1. K0.5Ag0.5TaO3/PbHf0.75Ti0.25O3 on KNbO3(001): an ML model of a dielectric-dependent hybrid with spin–orbit coupling (remark: this method failed a lab check) barrier height for holes going from K0.5Ag0.5TaO3 to PbHf0.75Ti0.25O3 -0.75 eV